Co3Cu5Sn2Pd10 [Amm2] was studied in ML-r²SCAN, where its room-temperature resistivity equals 12 μΩ-cm.

cubic CaSb (calcium antimonide) [Pm-3m] was studied in ML-r²SCAN, where its room-temperature resistivity equals 33 μΩ-cm.